LiCuF3 (space group P-1), Li/Cu site exchange, charge: 0 by ML-r2SCAN meta-GGA => formation energy of a close antisite pair 0.87 eV